Surrogate-model predictions for known or invented materials (not first-principles results):

* Mg₂Al₂PdRu₂Pt₄Au₂ (space group Pm): ML-r²SCAN interband ε2 (1.25 eV) 36.4
* AuVS2 (space group P-6m2): ML-r²SCAN interband ε2 (1.25 eV) 10.5
* Ag₃Au₁₂Sn (space group P4/mmm): ML-r²SCAN interband ε2 (1.25 eV) 14.2
* Pt₉SnGe₂ (space group Pmmm): ML-r²SCAN interband ε2 (1.25 eV) 27.0